Estimates for ideal, clean interfaces

crystal  method  remark  work of separation [J/m²]
RbN3(001) (I4/mcm) grown on KLaO2(0001) (R-3m)  estimated r2SCAN+rVV10  -  0.3
Ta2N(10-10) (P-31m) grown on CaMg2Bi2(0001) (P-3m1)  estimated r2SCAN+rVV10  this method failed a lab check: work of separation  1.99
LaGa2(10-12) (P6/mmm) grown on MoC(10-10) (P-6m2)  estimated r2SCAN+rVV10  -  2.73
LaRh2(110) (Fd-3m) grown on Hf5Si3(10-10) (P63/mcm)  estimated r2SCAN+rVV10  -  4.96
NdHg(100) (Pm-3m) grown on Fe(110) (Im-3m)  estimated r2SCAN+rVV10  -  3.31
ZrTe3(001) (P21/m) grown on Ta2AlC(0001) (P63/mmc)  estimated r2SCAN+rVV10  -  2.09
Pnnm FeP2(101) on Pm-3m SrMnO3(100)  estimated r2SCAN+rVV10  -  2.89
AgIn5Se8(001) (P-42m) grown on ScF3(100) (Pm-3m)  estimated r2SCAN+rVV10  -  0.31
Pnnm Zr2Se(010) on R-3m Bi2GeTe4(0001)  estimated r2SCAN+rVV10  this method failed a lab check: work of separation  1.74
NbPd3(101) (I4/mmm) grown on TaN(100) (Fm-3m)  estimated r2SCAN+rVV10  -  3.15
Sb(0001) (R-3m) grown on V2B3(111) (Cmcm)  estimated r2SCAN+rVV10  -  1.13
YSi(001) (Cmcm) grown on YSi2(10-11) (P6/mmm)  estimated r2SCAN+rVV10  -  2.3